Hf2MoIr in Fm-3m / ML-DFT (r2SCAN) / G-modulus 90 GPa